Predictions of a model fitted to DFT:

[ML-r²SCAN] Nb, single sulfur impurity atom: enthalpy of solution from the pure element = -0.95 eV
[ML-r²SCAN] Zr in P63/mmc, dilute Ti solute: enthalpy of solution from the pure element = 0.26 eV
[ML-r2SCAN+rVV10] P in R-3m, dilute Sn solute: enthalpy of solution from the pure element = 0.77 eV
[ML-r²SCAN] tetragonal In in I4/mmm, single rhodium impurity atom: enthalpy of solution from the pure element = -0.12 eV